Surrogate-model predictions

formula	method	remark	work of separation [J/m^2]
CaCO$_3$(0001)/Na$_3$As(0001)	surrogate r2SCAN+rVV10	-	0.76
Fm-3m Ir(111) on P63mc GaN(10-10)	surrogate r2SCAN+rVV10	this method failed a lab check: work of separation	2.58
Co$_2$MnSn(111)/Ni$_2$Si(101)	surrogate r2SCAN+rVV10	-	4.44
P63/mmc Hf(0001) on P-62m Pd2Si(11-21)	surrogate r2SCAN+rVV10	-	3.96
Cmcm ZrSi2(010) on P63/mmc Dy(10-11)	surrogate r2SCAN+rVV10	-	3.35
TbHg(100)/Mg(0001)	surrogate r2SCAN+rVV10	-	1.65
Mg$_3$Sb$_2$(10$\bar{1}$1)/Ag$_4$SiO$_4$(111)	surrogate r2SCAN+rVV10	-	1.53
TiAlN$_2$(001) [rock salt (100)]/Rb$_2$TeCl$_6$(111)	surrogate r2SCAN+rVV10	this method failed a lab check: work of separation	1.28
YScO$_3$(001)/AgBr(100)	surrogate r2SCAN+rVV10	-	0.78
Cmc21 ZrGeTe4(010) on I-42d ZnSiAs2(110)	surrogate r2SCAN+rVV10	-	0.34
NbSi$_2$(0001)–Pt$_3$Sn(111) interface	surrogate r2SCAN+rVV10	this method has passed no lab check, and failed one on pairs that react	3.78
Nd$_2$O$_3$(01$\bar{1}$1)/La$_2$GeI$_2$(0001)	surrogate r2SCAN+rVV10	-	0.32
ScSi(001)/Mo$_3$Ga(110)	surrogate r2SCAN+rVV10	-	3.61
ZrTe(10$\bar{1}$1)/ThTe(100)	surrogate r2SCAN+rVV10	-	2.48
LiZn(100)/In(110)	surrogate r2SCAN+rVV10	-	1.51
ZrRh$_3$(111)/SnSb$_2$Te$_4$(0001)	surrogate r2SCAN+rVV10	this method failed a lab check: work of separation	2.21
DyH$_2$(111)/Ru(0001)	surrogate r2SCAN+rVV10	-	3.06
ScPt$_3$(100)/TiB$_2$(10$\bar{1}$2)	surrogate r2SCAN+rVV10	-	4.67
LuPd(110)/CuAl(001)	surrogate r2SCAN+rVV10	-	2.65
TbNiSb(100)/PbTe(100)	surrogate r2SCAN+rVV10	-	1.29
P63/mmc Pm(0001) on Fm-3m NdTe(100)	surrogate r2SCAN+rVV10	-	1.69
I-42m V3S(100) on F-43m InSb(100)	surrogate r2SCAN+rVV10	this method failed a lab check: work of separation	2.28
AcH$_2$(110)/c-BN(110)	surrogate r2SCAN+rVV10	this method failed a lab check: work of separation	1.11
Ta$_4$N$_5$(001)/HgCdTe$_2$(001) [zincblende (100)]	surrogate r2SCAN+rVV10	this method failed a lab check: work of separation	1.05